Predictions of a model fitted to DFT for possibly hypothetical materials

[ML-r2SCAN] Nb2MnPt3 in Cmmm, orthorhombic: plasma frequency = 4.22 eV
[ML-r2SCAN, from the Fermi surface] Ti2Al5Ni15Hg2 in Amm2, orthorhombic: mean plasma frequency = 2.63 eV
[ML-r2SCAN] K3Sr9AlPd3Au3O22 in P4mm, tetragonal: plasma frequency = 1.54 eV
[ML-r2SCAN] CaMg4Pt2 in P4_2/mnm, tetragonal: plasma frequency = 5.02 eV